Surrogate-model predictions

formula & theory & remark & work of separation (WoS) [J m⁻²] \\
\hline
tetragonal AgLaOS(001)/double perovskite Ca$_{3}$WO$_{6}$(001) junction & ML-predicted r2SCAN+rVV10 & - & 1.48 \\
Fm-3m Rb2PtCl6(100) on Fm-3m K2PtCl6(100) & ML-predicted r2SCAN+rVV10 & - & 0.22 \\
cubic Ir$_{3}$Ge$_{7}$(110)/cubic Rb$_{2}$Te(110) junction & ML-predicted r2SCAN+rVV10 & this method failed a lab check: work of separation & 0.78 \\
Fm-3m LaS(100) on C2/m TiO(20-1) & ML-predicted r2SCAN+rVV10 & - & 1.1 \\
orthorhombic BaTiO$_{3}$(010)/trirutile Bi$_{2}$MgO$_{6}$(100) junction & ML-predicted r2SCAN+rVV10 & - & 1.58 \\
tetragonal Pd$_{4}$Se(100)/orthorhombic CoB(110) junction & ML-predicted r2SCAN+rVV10 & - & 4.04 \\
tetragonal Ta$_{5}$Si$_{3}$(110)/rock-salt InTe(110) junction & ML-predicted r2SCAN+rVV10 & - & 2.35 \\
tetragonal Sr$_{2}$Nb$_{5}$O$_{9}$(001)/orthorhombic SrHfO$_{3}$(010) junction & ML-predicted r2SCAN+rVV10 & this method failed a lab check: work of separation & 2.94 \\